Machine-learning estimates, not calculations

crystal, space group, system, functional, result
cubic diamond (C), -, interstitial Be in the first coordination shell of a single Au atom replacing C, ML-HSE06, fixed-charge binding energy for Au_C(-1) + Be_i(0) → Au_C–Be_i(-1) 4.07 eV
hexagonal GaN, -, Be_Ga-La_Ga pair, ML-estimated HSE06, defect-pair binding energy for Be_Ga(0) + La_Ga(0) → Be_Ga–La_Ga(0) 0.86 eV
zinc-blende ZnSe, F-43m, rhenium replacing a zinc atom beside gallium on the selenium site, estimated HSE06, pair binding energy at total charge 0 1.21 eV
tetragonal SrTiO3, -, N-on-O substitution immediately neighbouring Fe at a site normally held by Ti, estimated HSE06, binding energy (positive if they attract) (between neutral defects) 0.95 eV
monoclinic ZrO2, P21/c, C on O's site next to Sn on Zr's site, ML-estimated HSE06, "energy lowering upon pairing, C_O(-2) + Sn_Zr(-2) → C_O–Sn_Zr(-4) -0.96 eV"
HfO2, Pca21, Ca in place of one Hf atom next to Zr replacing a Hf atom, ML-HSE06, association energy for Ca_Hf(0) + Zr_Hf(0) → Ca_Hf–Zr_Hf(0) 0.07 eV
MgO, Fm-3m, Cu in place of one Mg atom next to interstitial F, surrogate HSE06, pair binding energy (Cu_Mg(-1) + F_i(-1) → Cu_Mg–F_i(-2)) -0.13 eV
zinc-blende AlAs, -, first-neighbour pair formed by P at a site normally held by As and P on the As sublattice, ML-predicted HSE06, binding energy of the 0 complex 0.02 eV
litharge-type SnO, -, Br on O's site next to K on Sn's site, ML-estimated HSE06, binding energy (positive if they attract) (between neutral defects) 0.94 eV
Si, -, fluorine interstitial complexed with the vanadium interstitial, estimated HSE06, "association energy (neutral defects, positive = bound) 1.82 eV"
monoclinic Ga2O3, -, complex of Ge at a site normally held by Ga and a single P atom replacing O at nearest-neighbour separation, ML-predicted HSE06, binding energy in the neutral charge state 2.39 eV
zinc-blende ZnTe, -, substitutional La on the Zn site and Li at an interstitial site side by side, ML-HSE06, binding energy (positive if they attract) (La_Zn(+1) + Li_i(+1) → La_Zn–Li_i(+2)) -0.16 eV
sapphire (Al2O3), -, Al vacancy paired with a vacancy left by a missing Al atom at nearest-neighbour distance, ML-estimated HSE06, "energy lowering upon pairing, v_Al(-1) + v_Al(-1) → v_Al–v_Al(-2) 1.07 eV"
rutile GeO2, -, complex of magnesium at a germanium site and a lithium atom at an interstitial site, ML-HSE06, binding energy (positive if they attract) (Mg_Ge(-1) + Li_i(+1) → Mg_Ge–Li_i(0)) 0.79 eV
zinc-blende GaAs, -, nearest-neighbor pair of a germanium atom occupying a gallium site and arsenic replacing a gallium atom, ML-HSE06, binding energy when E_F lies at the conduction band's bottom 0.08 eV
sinoite (Si2N2O), -, K on the Si sublattice immediately neighbouring S substituting for O, surrogate HSE06, "complex binding energy, K_Si(-2) + S_O(0) → K_Si–S_O(-2) 1.77 eV"